Predictions of a model fitted to DFT for materials that may not exist.

[ML-r2SCAN+rVV10] Fddd RuAl2(111)/F-43m ZnTe(110) junction (remark: this method failed a lab check): separation work = 1.21 J/m2
[ML-r2SCAN+rVV10] P-4m2 AlInP2(001) [zincblende (100)]/Cmcm Ta3N5(110) junction (remark: this method failed a lab check): separation work = 1.07 J/m2
[ML-r2SCAN+rVV10] Fm-3m K2O(110)/Fm-3m Xe(100) junction (remark: this method failed a lab check): separation work = 0.12 J/m2
[ML-r2SCAN+rVV10] Pa-3 PdAs2(110)/Cmc21 SrBi2Ta2O9(100) junction (remark: this method failed a lab check): separation work = 0.96 J/m2
[ML-r2SCAN+rVV10] Fm-3m Pt(111)/Pm-3m MgAu(110) junction (remark: this method failed a lab check): separation work = 3.31 J/m2
[ML-r2SCAN+rVV10] Fm-3m Pt(110)/I-42d CuInSe2(101) junction (remark: this method failed a lab check): separation work = 2.19 J/m2
[ML-r2SCAN+rVV10] Pbcn Mo2C(010)/Pca21 HfO2(210) junction, fit 2 (remark: this method failed a lab check): separation work = 2.34 J/m2
[ML-r2SCAN+rVV10] R-3m SmSI(0001)/P21/c PrCuS2(001) junction (remark: this method failed a lab check): separation work = 0.24 J/m2
[ML-r2SCAN+rVV10] I-42d CdSnAs2(110) on P42/mnm GeO2(100) (remark: this method failed a lab check): separation work = 0.52 J/m2
[ML-r2SCAN+rVV10] Fm-3m LaMg3(100)/P2/c InTaO4(010) junction (remark: this method failed a lab check): separation work = 2.22 J/m2
[ML-r2SCAN+rVV10] Pm-3m YPt3(110) on P42/mnm IrO2(110) (remark: this method failed a lab check): separation work = 2.98 J/m2
[ML-r2SCAN+rVV10] Fm-3m Cs2ZrCl6(100) on I-42d CuInS2(101) (remark: this method failed a lab check): separation work = 0.19 J/m2
[ML-r2SCAN+rVV10] Fm-3m Na2Se(111)/Pm-3m BaSnO3(110) junction (remark: this method failed a lab check): separation work = 0.54 J/m2
[ML-r2SCAN+rVV10] Fm-3m Cu(100)/I-42d ZnSiAs2(100) junction (remark: this method failed a lab check): separation work = 1.74 J/m2
[ML-r2SCAN+rVV10] Pca21 ZrO2(110)/P42/mnm MgF2(110) junction (remark: this method failed a lab check): separation work = 1.14 J/m2
[ML-r2SCAN+rVV10] I4/m Ta4N5(001) on P6422 TaSi2(0001) (remark: this method failed a lab check): separation work = 2.96 J/m2
[ML-r2SCAN+rVV10] P63/mmc TaS2(0001)/Fdd2 Au2O3(110) junction (remark: this method failed a lab check): separation work = 1.19 J/m2
[ML-r2SCAN+rVV10] P42/mnm MoO2(101)/C2/m Pt3Si(10-1) junction (remark: this method failed a lab check): separation work = 2.28 J/m2
[ML-r2SCAN+rVV10] F-43m TiNiSn(110) on P-1 HfZrO4(001) [baddeleyite (001)] (remark: this method failed a lab check): separation work = 1.98 J/m2
[ML-r2SCAN+rVV10] Pnma NiSi(001)/Immm CsS(011) junction (remark: this method failed a lab check): separation work = 0.67 J/m2
[ML-r2SCAN+rVV10] Fm-3m Pt(110)/P41212 SiO2(100) junction (remark: this method failed a lab check): separation work = 2.26 J/m2
[ML-r2SCAN+rVV10] Pm-3m Ni3Si(111)/I4/mmm Rb2HgO2(001) junction, fit 2 (remark: this method failed a lab check): separation work = 0.38 J/m2
[ML-r2SCAN+rVV10] P63/m Si3N4(10-10)/P212121 GeF2(011) junction, fit 2 (remark: this method failed a lab check): separation work = 1.76 J/m2
[ML-r2SCAN+rVV10] Pca21 ZrO2(110) on P63/mmc SrCuAs(10-10) (remark: this method failed a lab check): separation work = 1.08 J/m2